Properties predicted by machine learning for known or invented materials.

amorphous Zr52Mo34Ni14 | ML-r2SCAN meta-GGA (remark: a learned potential made the glass) | formation energy: 0.1 eV/atom
a-Ca63Mg23Ti14 | ML-r2SCAN meta-GGA (remark: a learned potential made the glass) | formation energy: 0.1 eV/atom
non-crystalline Si0.79H0.21 (mass density 2.268 g cm⁻³) | ML-r2SCAN+rVV10 (remark: a learned potential made the glass) | formation energy: 0.2 eV/atom
amorphous Ti78Y22 oxide | ML-r2SCAN+rVV10 (remark: a learned potential made the glass) | formation energy: -3.5 eV/atom
non-crystalline Zr0.54Al0.46OxNy (N/(N+O) = 0.17) | ML-r2SCAN+rVV10 (remark: a learned potential made the glass) | formation energy: -3.1 eV/atom
amorphous Mo82H18 at 2.675 g/cm³ | ML-r2SCAN+rVV10 (remark: a learned potential made the glass) | formation energy: 0.4 eV/atom
amorphous In4Te62S34 | ML-r2SCAN+rVV10 (remark: a learned potential made the glass) | formation energy: 0.1 eV/atom
a-B38Ta62 (mass density 2.006 g cm⁻³) | ML-r2SCAN+rVV10 (remark: a learned potential made the glass) | formation energy: -0.2 eV/atom